Estimated by a model fitted to DFT

When cubic iridium(111) on a hexagonal molybdenum disulfide (0001) substrate is calculated with estimated r2SCAN+rVV10 (remark: this method failed a lab check: work of separation), the work of separation is 1.39 J m-2.